Neural-network predictions for real and hypothetical materials (not first-principles results)

[ML-r2SCAN+D3] a-Ge11Si28Se31S30 (at.%) (remark: a learned potential made the glass): predicted band gap (tail states excluded) = 2.29 eV
[ML-r2SCAN+rVV10] P-4m2 Ga2AsP(100) [zincblende (110)] on I-42m Cu2ZnSiTe4(110), fit 3 (remark: this method failed a lab check): work of separation per unit area = 0.70 J/m2
[ML-r2SCAN with HSE06's shift] a-(Ta2O5)0.361(MgO)0.639 (remark: a learned potential made the glass; this method failed a lab check): predicted E_Tauc = 4.95 eV
[ML-r2SCAN+rVV10] Pb (001) on Sr-ended SrZrO3 (010) (remark: this method failed a lab check): interface separation energy = 0.49 J/m2
[ML-r2SCAN] a-SiO2/(Ga,Rb)O_x/a-HfO2 (Ga:Rb = 50:50 in the interlayer) (remark: a learned potential made the glass; this method failed a lab check; the HfO2 is largely crystalline): change in threshold voltage = -1.015 V
[ML-r2SCAN] In5Ni6Y3 (space group Immm), neutral Ni vacancy, Ni-rich: formation energy E_f = 0.56 eV
[ML-r2SCAN] In4Nb2Hf7N2 (space group C2221): K_0 = 139 GPa
[ML-r2SCAN+U] Mn4Be2SnPb2F18 (space group P21/c) (remark: without LO-TO splitting): highest phonon wavenumber at q = 0 (without LO–TO splitting) = 797 1/cm